## Sb4FeS7 (001) (space group C2/m), from the bulk band edges
ML-r2SCAN results
electron affinity (EA): 4.47 eV

## MgLaNaTeO6 (space group P2_1)
ML-r2SCAN results
electronic zero-frequency reflectivity R(0): 0.096

## InLiCs2Sb2 (space group Ibam)
ML-r2SCAN+rVV10 shifted to the HSE06 gap results
RI at 589 nm (along c): 3.72

## Zn5O4S (space group R3m)
ML-r2SCAN+rVV10 results
AU: 0.36

## MgPbS2 (space group R-3m)
ML-r2SCAN+rVV10 and r2SCAN results
Fröhlich electron-phonon coupling parameter for holes: 1.46

## Pb8Pt3Ti6Pu3O32 (space group C2/m)
ML-r2SCAN shifted to the HSE06 gap results
absorption threshold for vertical transitions at α = 10 μm⁻¹: 2.91 eV

## InSiTe3 (space group P-31m), neutral tellurium vacancy, Te-rich growth conditions
ML-r2SCAN+rVV10 results
change in net magnetic moment: 0.00 μ_B

## ScZr2Ag2 (space group P4/mbm)
ML-r2SCAN results
optical absorption per unit volume of a small spherical particle in water between 700 and 1350 nm: 5.21 μm²/μm³

## In0.25Al0.75As/Zn0.25Cd0.3125Mg0.4375S0.75Se0.25 on InAs(110)
ML-HSE06 with spin–orbit coupling results
predicted band gap Eg of In0.25Al0.75As: 1.07 eV

## Mn3Au8Sr3 (space group Immm)
ML-r2SCAN results
CIE L*: 79.3

## KMg2CuSe4 (space group Cm)
ML-r2SCAN+rVV10 results
specific heat at constant volume at 298 K: 0.404 kJ/(kg K)

## SnLa4SeS2 (space group I4/mmm)
ML-r2SCAN results
root-mean-square Fermi velocity: 5.38 ×10⁵ m/s

## PdAg3Al4 (space group P6_3)
ML-r2SCAN results
E_coh: 3.57 eV atom⁻¹

## BaGdYGaNi10 (space group P-6m2)
ML-r2SCAN results
highest spin moment in any atom-centred sphere: 6.97 μ_B

## Ga6Ni4La (space group P-6m2)
ML-r2SCAN results
imaginary part of the interband dielectric function at 0.75 eV: 60

## Rh2Ir2Cu9La3 (space group C2/m)
ML-r2SCAN results
imaginary part of the interband dielectric function at 1.5 eV: 31.1

## Cs3Ge4CuF12 (space group P2/m)
ML-PBE0 results
total magnetic moment per atom: 0.000 μB/atom

## C17H17NO4Ni (space group C2)
ML-r2SCAN+rVV10 results
AU: 3.4

## Al2Au2Y (space group I4/mmm)
ML-r2SCAN results
hyperbolic window width: 0.000 eV

## MnP-structured NiGe(111)/Os(0001) interface
ML-r2SCAN+rVV10 results
remark: this method failed a lab check
work of adhesion Wad (at most 2γ_metal): 3.67 J/m²

## Mn3Sc2TiLu6O24 (space group P1)
ML-r2SCAN+U results
crystal density: 7.16 g/cc

## PtBi (space group P21/m)
ML-r2SCAN results
fraction of incident sunlight absorbed by an opaque specimen: 29.2 %

## KBaCuGe2Pt2O (space group Cm)
ML-r2SCAN+rVV10 results
energy of the lowest-lying plasmon: 10.7 eV

## Zn3AuCa2 (space group Fmmm)
ML-r2SCAN results
ωp,min: 5.02 eV